Estimated by a model fitted to DFT

zinc-blende GaAs, Y(i) in the +1 charge state / ML-HSE06 / hopping barrier for long-range diffusion 1.43 eV
CaF2 (Fm-3m), Hf in interstitial configuration with charge 0, fluorite-type / ML-predicted r2SCAN / migration barrier 1.37 eV
YF3, S on the F site paired with a F vacancy with charge +2, orthorhombic / estimated r2SCAN / kinetic barrier to long-range diffusion 0.89 eV
silicon, Cr atom at an interstitial site [+1] / surrogate r2SCAN / migration barrier 0.79 eV
tetragonal ZrO2, +2 state of diffusing W interstitials / ML-HSE06 / long-range migration barrier 2.3 eV
3C-SiC, +2 state of S_Si + V_Si complex / ML-estimated r2SCAN / hopping barrier for long-range diffusion 6.17 eV